1. LaPdAl (space group P-62m): ML-DFT (r2SCAN) estimated band gap 0.00 eV
2. Pd3Na2P3 (space group Immm): ML-DFT (r2SCAN) estimated band gap 0.00 eV